Rough figures, taken from calculations and perturbed at random

We ran approximate HSE06 on Ni at an interstitial site and Ge occupying one Si site on neighbouring sites in diamond cubic Si in Fd-3m (remark: Ge_Si–Ni_i(0) is lower with its parts further apart) and found that its binding energy (positive if they attract) (Fermi level at mid-gap) is -0.41 eV.
We ran approximate HSE06 on a C atom occupying an O site next to a vacant O site in ferroelectric orthorhombic HfO2 and found that its thermodynamic 0/-2 level above the valence band is 4.37 eV.